Surrogate-model predictions

With ML-predicted HSE06, we obtain for the N-Cr pair (N_i–Cr_i) in diamond cubic silicon [Fd-3m] a binding energy Eb (isolated defects minus complex) for Cr_i^• + N_i′ -> (Cr_i-N_i)^× of 1.89 eV.

Calculations on the Cl-In pair (Cl_i–In_Si) in hafnon (hafnium silicate) with ML-HSE06 yield a binding energy Eb (isolated defects minus complex) for In_Si^× + Cl_i^• -> (In_Si-Cl_i)^• of 1.18 eV.

With ML-HSE06, we obtain for the Li-C pair (Li_i–C_O) in alpha-alumina [R-3c] a binding energy Eb (isolated defects minus complex) for Fermi energy at the valence band edge of -1.95 eV.

Calculations on a pair made of the vanadium interstitial and the Cu interstitial in baddeleyite (zirconia) with ML-HSE06 yield a binding energy Eb (isolated defects minus complex) for Fermi energy at the conduction band edge of 0.51 eV.

Calculations on the Zn-Ge pair (Zn_Zr–Ge_Zr) in HZO [Pc] (ordered alloy) with estimated HSE06 yield a binding energy Eb (isolated defects minus complex) for Fermi energy at the conduction band edge of -0.31 eV.

Calculations on the vacancy-Lu pair (V_C–Lu_Si) in 4H-silicon carbide [P63mc] with ML-estimated HSE06 yield a binding energy Eb (isolated defects minus complex) for Lu_Si′ + V_C′ -> (Lu_Si-V_C)′′ of 2.92 eV.

Calculations on the Zn-Nb pair (Zn_Al–Nb_Al) in wurtzite aluminum nitride with ML-predicted HSE06 yield a binding energy Eb (isolated defects minus complex) for Nb_Al^•• + Zn_Al′ -> (Nb_Al-Zn_Al)^• of 1.19 eV.

Calculations on the Ni-Mn pair (Ni_i–Mn_i) in wurtzite zinc oxide [P63mc] with ML-HSE06 yield a binding energy Eb (isolated defects minus complex) for Mn_i^•• + Ni_i^• -> (Mn_i-Ni_i)^••• of -0.66 eV.

Calculations on the Zr-Si pair (Zr_B–Si_As) in zinc blende boron arsenide with ML-predicted HSE06 yield a binding energy Eb (isolated defects minus complex) for Si_As′ + Zr_B^• -> (Si_As-Zr_B)^× of 0.58 eV.

With ML-estimated HSE06, we obtain for the Cd-As pair (Cd_Hf–As_O) in o-hafnium oxide [Pca21] a binding energy Eb (isolated defects minus complex) for Fermi level at the host's own trapped hole's level of 1.99 eV.

Calculations on the Sb-C pair (Sb_Zr–C_Zr) in zirconium silicate [I41/amd] with ML-HSE06 yield a binding energy Eb (isolated defects minus complex) for C_Zr^× + Sb_Zr^• -> (C_Zr-Sb_Zr)^• of 0.45 eV.

Calculations on Ba on Sn's site next to N on O's site in rutile SnO2 [P42/mnm] with estimated HSE06 yield a binding energy Eb (isolated defects minus complex) for neutral pair from neutral constituents of 1.49 eV.

With ML-estimated HSE06, we obtain for the Na-H pair (Na_i–H_i) in hexagonal gallium nitride a binding energy Eb (isolated defects minus complex) for Fermi energy at the conduction band edge of 0.92 eV.

Calculations on the Cu-Be pair (Cu_i–Be_Si) in alpha-quartz silica with estimated HSE06 yield a binding energy Eb (isolated defects minus complex) for Be_Si′′ + Cu_i′ -> (Be_Si-Cu_i)′′′ of -0.51 eV.

With ML-predicted HSE06, we obtain for the W-Hf pair (W_Ga–Hf_Ga) in β-gallium oxide [C2/m] a binding energy Eb (isolated defects minus complex) for neutral pair from neutral constituents of 0.07 eV.

With surrogate HSE06, we obtain for the Te-Sn pair (Te_Ge–Sn_Ge) in diamond-cubic germanium [Fd-3m] a binding energy Eb (isolated defects minus complex) for neutral pair from neutral constituents of 0.06 eV.